crystal	space group	functional	max. plasma freq. [eV]
Mn3GaVSe8 (manganese gallium vanadium selenide)	R3m, #160	ML-r2SCAN	1.5
FeNiAs (iron nickel arsenide)	P-62m, #189	ML-r2SCAN	2.1
LaZnGaAl2	Imm2	ML-r2SCAN	3.7
Mo4Ir5Zn intermetallic	P4/mmm, #123	ML-r2SCAN	7.1
Ba2AgAu4Sn3 intermetallic	P-4m2, #115	ML-r2SCAN	4.4
MgZr5Al3	Pmma	ML-r2SCAN	3.1
Sc10InGa6Si (scandium indium gallium silicide)	C2/m, #12	ML-r2SCAN	2.2
ZrVZn4 intermetallic	P4/mmm, #123	ML-r2SCAN	3.4
Ba3Y4In2 intermetallic	C2/m, #12	ML-r2SCAN	1.8
LaGa2Si2 (lanthanum gallium silicide)	Pm, #6	ML-r2SCAN	4.7
Zr2RhB (zirconium rhodium boride)	Amm2, #38	ML-r2SCAN	4.3
Ba16ZnFe12 intermetallic	Cm, #8	ML-r2SCAN	1.0